Predictions of a model fitted to DFT for real and hypothetical materials (not simulated directly)

Mn2Pd3Zn2 in C2/m by ML-DFT-r2SCAN => shear modulus 46.6 GPa
Pm-3m LaB6(111) on I41md NbAs(001) by ML-r2SCAN+rVV10 (remark: this method failed a lab check) => work of separation 3.17 J/m²
interface of SrSnO3 with NaTa0.5Nb0.5O3, strained to K0.5Na0.5NbO3 (001) by an ML model of a dielectric-dependent hybrid + SOC (remark: this method failed a lab check) => electron barrier from the first layer into the second -0.39 eV
interface of Zn0.8125Mg0.1875S0.3125Se0.6875 with Si, strained to Si (001) by ML-HSE06 + SOC (remark: this method failed a lab check) => hole barrier from the first layer into the second -0.83 eV
Mg12Zn3Cu4S in P31m by ML-DFT-r2SCAN => plasma frequency 4.56 eV
HfMnPd4Ga2 in R-3m by ML-DFT-r2SCAN => estimated band gap 0.00 eV
V24S12Se64 glass by an ML model of a learned potential => density 4.07 g/cm³
CuLuSiSe4 in I-4 by ML-r2SCAN+rVV10 => bulk modulus 45.5 GPa
Ru3Al2Ge in Cmmm by ML-DFT-r2SCAN => formation energy -0.61 eV/atom
BaSrIn2Se5 in C2/c by ML-DFT-r2SCAN => shear modulus 15.8 GPa
Sr3Sn4Ga2As6 (11-2) surface in C2/c by ML-DFT-r2SCAN => surface energy 0.52 J/m2
SrF2 (111) (Fm-3m)/HfB2 (0001) (P6/mmm), fit 4 by ML-r2SCAN+rVV10 (remark: this method failed a lab check) => work of separation 1.33 J/m²
Ti3Pd2Zn3 in Immm, Ti and Pd on each other's sites, charge: 0 by ML-DFT-r2SCAN => energy to exchange two nearby atoms 0.39 eV
Hf4GeN2 (103) surface in Immm by ML-DFT-r2SCAN => work function 3.58 eV
ZrPdO4 (010) surface in Pmn21 by ML-DFT-r2SCAN => ionization potential 7.22 eV
Rh2ZrSn in Pmmn by ML-DFT-r2SCAN => shear modulus 57 GPa
KNbO3 in R-3c, interstitial O by ML-r2SCAN with HSE06 band edges (remark: further charges may be stable) => transition level above valence band (0/-1) 2.31 eV
amorphous Hf12Te68Se20 by ML-r2SCAN with HSE06's shift (remark: a learned potential made the glass; this method failed a lab check) => estimated Tauc gap 0.75 eV
CoSi (111) (P213) on Ag2GeO3 (001) (P212121) by ML-r2SCAN+rVV10 with HSE06 band edges (remark: this method failed a lab check) => electron barrier 0.08 eV
Cmcm CaTi2O4(001) on Fm-3m TiC(100) by ML-r2SCAN+rVV10 (remark: this method failed a lab check) => work of separation 2.21 J/m²
VSi2/GaN (10-10) stack by ML-r2SCAN with HSE06 band edges (remark: this method failed a lab check) => electron barrier 0.66 eV
Rb2LiAlF6 (11-20) surface in R-3m, from the bulk band edges by ML-DFT-HSE06 => ionization potential 9.83 eV
1L-PdSe2 supported on NiSi2 (110) by ML-r2SCAN+rVV10 with HSE06 band edges (remark: this method failed a lab check) => electron barrier 0.96 eV
CsNb6AgS8O8 in Cmcm, niobium-site tungsten, in the growth that favours it most by ML-r2SCAN with HSE06 band edges (remark: further charges may be stable) => formation energy with Fermi level in mid gap 0.42 eV